Estimated by a model fitted to DFT

| compound | symmetry | case | theory | remark | result |
|---|---|---|---|---|---|
| diamond cubic Si | - | interstitial Si beside a Cr atom at an interstitial site | ML-estimated HSE06 | shallow levels aren't counted | ε(+1/0) − E_V 0.42 eV |
| hexagonal La2O3 | - | Cr_i interstitial paired with an O_i interstitial | estimated HSE06 | shallow levels aren't counted | ε(-2/-3) referenced to the valence band edge 5.02 eV |
| zinc-blende AlAs | - | Ni interstitial next to Si substituting for Al | ML-estimated HSE06 | shallow levels aren't counted | location of ε(+1/-1) above the valence band edge 2.07 eV |
| cubic GaAs | - | nearest-neighbour pair of one C atom in place of a host As atom and a single Nb atom replacing Ga | surrogate HSE06 | shallow levels aren't counted | 0/-1 thermodynamic level (from VBM) 1.02 eV |
| HfZrO4 | Pc | Ag on Zr's site next to Y on Hf's site, an ordered alloy | ML-HSE06 | shallow levels aren't counted | location of ε(+1/0) above the valence band edge 0.5 eV |
| bixbyite In2O3 | Ia-3 | interstitial H next to interstitial vanadium (V, which isn't a vacancy) | surrogate HSE06 | shallow levels aren't counted | (2+/+) defect level above the top of the valence band 2.53 eV |
| HfO2 | Pca21 | Sc on Hf's site next to interstitial F | ML-estimated HSE06 | shallow levels aren't counted | thermodynamic charge transition level (+1/0) from the valence band 0.57 eV |
| α-Al2O3 | R-3c | nearest-neighbor pair of a V_O vacancy and tin at an aluminum site | estimated HSE06 | shallow levels aren't counted | 0/-1 thermodynamic level (from VBM) 6.2 eV |
| rhombohedral LaAlO3 | R-3c | Y occupying one La site paired with the In_Al substitutional defect at nearest-neighbour distance | estimated HSE06 | shallow levels aren't counted | transition level above valence band (+2/+1) 0.08 eV |
| cubic Sc2O3 | Ia-3 | Zn on Sc's site next to interstitial Fe | estimated HSE06 | shallow levels aren't counted | -1/-3 level relative to the VBM 5.49 eV |
| β-Ga2O3 | - | N_O-W_Ga complex | ML-estimated HSE06 | shallow levels aren't counted | +2/+1 ionization level above the VBM 2.62 eV |
| rutile SnO2 | - | vanadium interstitial adjacent to a B substitutional on Sn | estimated HSE06 | shallow levels aren't counted | charge-state transition level (1+/0) referenced to the VBM 2.71 eV |
| 4H-SiC | P63mc | N on the C site next to Sn replacing a C atom | surrogate HSE06 | shallow levels aren't counted | E(+2/+1) − E_VBM 0.26 eV |
| wurtzite AlN | P63mc | Li_Al-V_Al complex | ML-predicted HSE06 | shallow levels aren't counted | transition level above valence band (-1/-2) 2.27 eV |
| rutile TiO2 | - | silicon substituting for oxygen beside fluorine substituting for oxygen | ML-HSE06 | shallow levels aren't counted | energy of the +5/+1 transition above the valence band top 2.48 eV |
| crystalline InGaZnO4, with Ga and Zn ordered in rows | - | Sb on Zn's site next to W on In's site | surrogate HSE06 | shallow levels aren't counted | +4/+3 level relative to the VBM 1.77 eV |
| quartz-type GeO2 | - | Be occupying one Ge site in the first coordination shell of Ba occupying one Ge site | ML-predicted HSE06 | shallow levels aren't counted | (0/-1) level measured from the valence band maximum 2.57 eV |
| monoclinic ZrO2 | P21/c | complex of the oxygen vacancy and a vacant oxygen site | surrogate HSE06 | shallow levels aren't counted | +3/+2 charge-state transition energy above the VBM 3.49 eV |
| cubic Y2O3 | Ia-3 | Se on the O site beside Hf substituting for Y | surrogate HSE06 | shallow levels aren't counted | position of the +5/+3 level above the VBM 0.18 eV |
| HfSiO4 | I41/amd | Mn substituting for Hf beside C substituting for Si | ML-predicted HSE06 | shallow levels aren't counted | +1/0 ionization level above the VBM 1.41 eV |
| diamond-cubic germanium | Fd3̄m | complex formed by substitutional Zn and vanadium at an interstitial site | ML-predicted HSE06 | shallow levels aren't counted | transition level above valence band (+1/0) 0.08 eV |
| BN | F-43m | nearest-neighbor pair of P in place of one N atom and Hf on the B site | estimated HSE06 | shallow levels aren't counted | transition level above valence band (+3/+2) 0.17 eV |
| tetragonal SrTiO3 | - | Re on Ti's site next to Sc on Sr's site | ML-estimated HSE06 | shallow levels aren't counted | +1/0 thermodynamic level (from VBM) 3.28 eV |
| 2H-WS2 | P63/mmc | 1NN complex of one Ba atom in place of a host W atom with a single Be atom replacing W | ML-HSE06 | shallow levels aren't counted | E(0/-1) − E_VBM 0.6 eV |